Machine-learning estimates, not calculations

{"compound": "AsGa", "system": "interstitial Pd diffusion, doubly positive", "method": "estimated r2SCAN meta-GGA", "migration barrier [eV]": 0.55}
{"compound": "polar orthorhombic HfO2", "system": "interstitial As diffusion, net charge 0", "method": "ML-r2SCAN meta-GGA", "migration barrier [eV]": 0.97}
{"compound": "tetragonal O3SrTi", "system": "interstitial Ta diffusion, triply positive", "method": "ML-predicted HSE06 hybrid DFT", "migration barrier [eV]": 2.3}
{"compound": "WS2", "space_group": "P63/mmc", "system": "Ta migration by the interstitial mechanism, bulk 2H, charge +2", "method": "ML-predicted HSE06 hybrid DFT", "migration barrier [eV]": 1.61}